Approximate values from a learned model (not simulated directly)

The (011) surface of BeAg2Te2 (Pnma) was studied in ML-r²SCAN+rVV10, where its valence band maximum below the vacuum level equals 5.1 eV.
Within ML-r²SCAN, the (130) surface of InAl2As3 (Cmc21) is found to have a valence band maximum below the vacuum level of 5.5 eV.
A (011) slab of molybdenum(VI) oxide (MoO3) (P21/c, #14) was studied in ML-r²SCAN, where its valence band maximum below the vacuum level equals 8.3 eV.
NaNi2H3Te2Se10(001) (C2/m, #12) was studied in ML-r²SCAN+U, where its valence band maximum below the vacuum level equals 5.1 eV.
Within ML-r²SCAN, ThFeO4(112) (I41/a, #88) is found to have a valence band maximum below the vacuum level of 5.7 eV.
Within ML-r²SCAN+rVV10, AgInSiTe4(101) (I-4, #82) is found to have a valence band maximum below the vacuum level of 5.4 eV.
VAsAu6O14(011) (C2221, #20) was studied in ML-r²SCAN, where its valence band maximum below the vacuum level equals 7.0 eV.
Within ML-r²SCAN+rVV10, the (102) surface of Cu2BeGeS4 (I-42m) is found to have a valence band maximum below the vacuum level of 5.6 eV.